Calculated results with some random noise added

zinc-blende GaAs, 1NN complex of the O_As substitutional defect with a single O atom replacing As
functional: approximate HSE06
remark: the host may rearrange around O_As–O_As(0)
+2/0 thermodynamic level (from VBM): 0.34 eV

monoclinic HfO2, interstitial H beside N substituting for O
functional: approximate HSE06
remark: the host may rearrange around N_O–H_i(+6); N_O–H_i(+6) may not be converged; the host may rearrange around N_O(+6); N_O(+6) may not be converged
binding energy at E_F = the host's own trapped hole's level: -0.9 eV

β-Ga2O3, Zn on Ga's site next to Zn on Ga's site
functional: approximate HSE06
ε(0/-1) − E_V: 0.52 eV

diamond cubic Si [Fd-3m], nitrogen in place of one silicon atom
functional: approximate HSE06
0/-1 charge-state transition energy above the VBM: 0.52 eV

zinc-blende InP [F-43m], Se atom occupying a P site paired with interstitial H
functional: approximate HSE06
pair binding energy for a Fermi level at the valence band's top: -0.39 eV

hafnon (HfSiO4), nearest-neighbour configuration of a vacant O site and a single O vacancy
functional: approximate HSE06
stabilization energy of the pair in v_O(-2) + v_O(0) → v_O–v_O(-2): 0.24 eV

alpha-Al2O3, Hf on the Al sublattice directly beside a single La atom replacing Al
functional: approximate HSE06
complex binding energy, Hf_Al(0) + La_Al(0) → Hf_Al–La_Al(0): 0.61 eV

ZrSiO4 [I41/amd], interstitial nickel diffusion, zircon-type, charge +2, unpaired electrons: 2
functional: approximate HSE06
migration energy (along [0 0 1]): 0.78 eV

wurtzite AlN, substitutional Zn on the Al sublattice next to a H_i interstitial
functional: approximate HSE06
pair binding energy (Zn_Al(0) + H_i(+1) → Zn_Al–H_i(+1)): 0.66 eV

zinc-blende AlAs, Be_Al-V_Al complex
functional: approximate HSE06
remark: the host may rearrange around Be_Al–v_Al(0); Be_Al–v_Al can rearrange into a lower defect
ε(0/-2) referenced to the valence band edge: 1.24 eV

sinoite (Si2N2O), V_N-H_i pair
functional: approximate HSE06
remark: v_N–H_i can rearrange into a lower defect; v_N(+3) can rearrange into a lower defect; v_N can rearrange into a lower defect
complex binding energy with E_F at the valence band's top: -0.91 eV

HfZrO4 [Pc], nearest-neighbor pair of the O vacancy and a Si_Hf substitution, an ordered alloy
functional: approximate HSE06
pair binding energy (Si_Hf(0) + v_O(+2) → Si_Hf–v_O(+2)): 1.76 eV

monoclinic ZrO2, Y on Zr's site next to interstitial H
functional: approximate HSE06
+1/0 transition level relative to the CBM (downward): 4.76 eV

diamond (C), Al at a C site next to Al in place of one C atom
functional: approximate HSE06
0/-1 charge-state transition energy above the VBM: 3.97 eV

4H-SiC [P63mc], O on C's site next to P on Si's site
functional: approximate HSE06
binding energy (attraction positive) for O_C(+2) + P_Si(+1) → O_C–P_Si(+3): -1.84 eV

tetragonal SrTiO3, 1NN complex of Sc on the Ti sublattice with Sc occupying one Ti site
functional: approximate HSE06
remark: sensitive to the host's soft mode; the perfect host can distort, which the reference lacks
binding energy (positive if they attract) (Sc_Ti(-1) + Sc_Ti(-1) → Sc_Ti–Sc_Ti(-2)): -0.82 eV

α-quartz SiO2 [P3221], F-on-O substitution next to a vacancy left by a missing O atom
functional: approximate HSE06
remark: the host may rearrange around F_O(0)
charge-neutral pair binding energy: 0.43 eV

YOF [R-3m], Ag migration by the interstitial mechanism, rhombohedral, charge +1
functional: approximate HSE06
long-range migration barrier (in all three dimensions): 2.69 eV

germanium, -2 state of Ge-site Si with an adjacent Ge vacancy, unpaired electrons: 2
functional: approximate r2SCAN
remark: The lowest form has the vacancy as far from the guest as the definition allows, so they may repel, and be kept together only by the definition; At the lowest form or the saddle a carrier is only weakly bound, and spreads over much of the supercell; If the spin changes on the way, to 0 unpaired electrons, the barrier in r2SCAN could be as low as 0.39 eV; If the spin changes on the way, to 0 unpaired electrons, the barrier in HSE06 could be as low as 0.41 eV
energy barrier for diffusion (excluding formation) (in all three dimensions): 0.75 eV

SiGe, ordered as zinc blende (the real alloy is random), As on Si's site next to P on Ge's site
functional: approximate HSE06
remark: As_Si–P_Ge can rearrange into a lower defect
+1/0 ionization level above the VBM: 0.85 eV

hexagonal La2O3, Sr on La's site next to Zr on La's site
functional: approximate HSE06
remark: the host may rearrange around Sr_La–Zr_La(+1); the host may rearrange around Sr_La(+1)
binding energy (positive if they attract) (Fermi level at the host's own trapped hole's level): 0.69 eV

fcc Pt, Pt-site Ni with an adjacent Pt vacancy
functional: approximate r2SCAN
migration enthalpy (in all three dimensions): 1.34 eV

wurtzite GaN [P63mc], Sn_Ga-Sn_Ga complex
functional: approximate HSE06
transition level above valence band (+2/+1): 3.45 eV

wurtzite BeO [P63mc], single B atom replacing Be and a vacancy on the O sublattice side by side
functional: approximate HSE06
remark: B_Be–v_O can rearrange into a lower defect
binding energy (attraction positive) for B_Be(+1) + v_O(+2) → B_Be–v_O(+3): -0.91 eV